Values estimated by a neural network for possibly hypothetical materials (not simulated directly):

We ran ML-r2SCAN+U on TiV2O6(001) surface (space group C2/m) and found that its E_surf is 0.67 J m⁻². We ran ML-r2SCAN on ZrVAl6(0001) surface (space group P6_3/mmc) and found that its E_surf is 1.63 J m⁻². When the (0001) surface of KZnAs (space group P63/mmc) is calculated with ML-r2SCAN+rVV10, the E_surf is 0.57 J m⁻². We ran ML-r2SCAN on HfZn3(20-21) surface (space group P6_3/mmc) and found that its E_surf is 1.52 J m⁻². We ran ML-r2SCAN on CsBiMo2O8(131) surface (space group Pccm) and found that its E_surf is 0.27 J m⁻². When Ba2Pd3PtTl2Bi2(011) surface (space group Pm) is calculated with ML-r2SCAN, the E_surf is 0.63 J m⁻². When YFe2CuC(111) surface (space group Cmcm) is calculated with ML-r2SCAN, the E_surf is 1.89 J m⁻². We ran ML-r2SCAN on the (111) surface of TaRu3 (space group Pm-3m) and found that its E_surf is 2.49 J m⁻². When the (101) surface of AgCu2PS4 (space group I-4) is calculated with ML-r2SCAN+rVV10, the E_surf is 0.49 J m⁻². When the (111) surface of GdZrMn2B3C2 (space group Cm) is calculated with ML-r2SCAN, the E_surf is 1.91 J m⁻². When the (10-10) surface of NaMgH3 (space group P63/mmc) is calculated with ML-r2SCAN+rVV10, the E_surf is 0.55 J m⁻². When Sr2CO4(010) surface (space group P2_1/c) is calculated with ML-r2SCAN, the E_surf is 0.76 J m⁻². We ran ML-r2SCAN on the (0001) surface of Sc2ZnSi3 (space group P63/mmc) and found that its E_surf is 1.14 J m⁻². We ran ML-r2SCAN on Cd2B9N9(010) surface (space group P-1) and found that its E_surf is 0.08 J m⁻². We ran ML-r2SCAN on the (0001) surface of Sc3V2Si3 (space group P63/mcm) and found that its E_surf is 1.79 J m⁻². We ran ML-PBEsol on the (011) surface of Ba3MgGe2 (space group P21/m) and found that its E_surf is 0.53 J m⁻².